Surrogate-model predictions

Q: What does ML-estimated r²SCAN+rVV10 give for I4/mcm Hf2Si(001) on P41212 TeO2(101) (remark: this method failed a lab check: work of separation)?
A: The work per unit area to separate the interface into two free surfaces is 5.15 J/m^2.